trigonal NaPtClO6 in P312, trigonal was studied in ML-DFT (r2SCAN), where its ⟨ωph⟩ equals 441 cm⁻¹.
tetragonal YRhMnSn2 in P4/nmm, tetragonal was studied in ML-DFT (r2SCAN), where its minimum reflectance of the dip equals 42 %.
Within ML-DFT (r2SCAN), Sr3RhIr2In2As in Amm2 is found to have a σ_abs/V for a small spherical nanoparticle in water at λ = 700–1350 nm of 5.7 μm²/μm³.
Within ML-r2SCAN+rVV10 shifted to the HSE06 gap, rhombohedral CsMgBr3 (cesium magnesium bromide) in R3m, rhombohedral is found to have an optical constant n at 589 nm of 1.8.
orthorhombic LaCrTe3 in Pnma, orthorhombic was studied in ML-r2SCAN+rVV10 shifted to the HSE06 gap, where its direct-transition absorption coefficient α(589 nm) equals 32 per μm.
Within ML-DFT (r2SCAN), orthorhombic RbNa6(BO3)2F in Pnma, orthorhombic (at a temperature of 300 K) is found to have a phonon thermal conductivity (κph) of 1.3 W/m·K.
Within ML-r2SCAN+U and HSE06, TaV2Fe3GeO11 in P-1 is found to have an IR intensity of the most intense mode of 2123 km/mol.
a CuAu(101) coating on Y2Si2O7(111) was studied in ML-r2SCAN+rVV10, where its interfacial distance equals 2.0 Å.
hexagonal Zr2Ti2Cr2Te11 in P-62c, hexagonal was studied in ML-r2SCAN+rVV10, where its average speed of sound equals 2.0 km s⁻¹.
Within ML-PBEsol+U, orthorhombic NiFe3O4 in Cmmm, orthorhombic is found to have a highest LO frequency of the IR-active modes of 562 cm⁻¹.
K2GeBr4 in Pbam was studied in ML-r2SCAN+rVV10, where its hole eff. mass (c direction) equals 1.6 m_0.
rhombohedral Sc4Rh2PdAg in R-3m, rhombohedral was studied in ML-DFT (r2SCAN), where its imaginary part of the interband dielectric function at 5 eV equals 12.
monoclinic YAlIn3Rh2 in C2/m, monoclinic was studied in ML-DFT (r2SCAN), where its σ_abs/V for a small spherical nanoparticle in water at λ = 400–700 nm equals 15 μm²/μm³.
monoclinic SrRu2O5 in C2/m, monoclinic was studied in ML-DFT (r2SCAN), where its magnetic moment per atom equals 0.00 μB per atom.
Within ML-r2SCAN+U, triclinic Hf4Zr2Sc2In4O21 in P-1, triclinic (at a temperature of 300 K) is found to have a heat-capacity-weighted anharmonic linewidth-to-frequency ratio in percent of 2.8.
monoclinic Ca2Ni2Mn in C2/c, monoclinic was studied in ML-DFT (r2SCAN), where its L* (CIELAB colour) equals 79.